Estimates for ideal, clean interfaces

With ML-r2SCAN+rVV10, we obtain for Pnma SrHfO₃(010) with an I4/mmm TiAl₃(001) overlayer (remark: this method failed a lab check: work of separation) an interfacial work of separation of 1.63 J/m^2.

With ML-r2SCAN+rVV10, we obtain for P6₂22 CrSi₂(101̄0) with a P4₂/mnm GeO₂(110) overlayer an interfacial work of separation of 2.17 J/m^2.

With ML-r2SCAN+rVV10, we obtain for P4₂/mnm IrO₂(101) with a R3̄m Pt₃Te₄(0001) overlayer an interfacial work of separation of 0.84 J/m^2.

Calculations on Fd3̄m TiW(110) [bcc (110)] with a Fm3̄m Au(111) overlayer with ML-r2SCAN+rVV10 yield an interfacial work of separation of 4 J/m^2.

Calculations on P6₃/mmc ScAl₃C₃(0001) with a Cmcm CsCuO(010) overlayer with ML-r2SCAN+rVV10 yield an interfacial work of separation of 1.94 J/m^2.

With ML-r2SCAN+rVV10, we obtain for Pbam Bi₂Al₄O₉(010) with a P4/mmm NbIr(100) overlayer (remark: this method failed a lab check: work of separation) an interfacial work of separation of 2.95 J/m^2.

Calculations on Pnma YScO₃(001) with a Fm3̄m Ni(100) overlayer with ML-r2SCAN+rVV10 (remark: this method failed a lab check: work of separation) yield an interfacial work of separation of 1.85 J/m^2.

Calculations on P6₃/mmc Mo₂GaC(101̄2) with a Ccce AuSn₄(110) overlayer with ML-r2SCAN+rVV10 yield an interfacial work of separation of 1.94 J/m^2.

With ML-r2SCAN+rVV10, we obtain for Fddd TiGe₂(010) with a P3₁12 V₆C₅(0001) overlayer an interfacial work of separation of 4 J/m^2.

Calculations on Fdd2 Ba₃P₄(110) with a P4/mbm V₃B₂(100) overlayer with ML-r2SCAN+rVV10 (remark: this method failed a lab check: work of separation) yield an interfacial work of separation of 2.9 J/m^2.

Calculations on Na(110) on MgWO4(010) (wolframite structure) with ML-r2SCAN+rVV10 (remark: this method failed a lab check: a work of adhesion's change between two substrates) yield an interfacial work of separation of 0.56 J/m^2.

With ML-r2SCAN+rVV10, we obtain for P6₃/mmc MoTe₂(0001) with a P4₂/mnm V₈N(110) overlayer (remark: this method failed a lab check: work of separation) an interfacial work of separation of 1.68 J/m^2.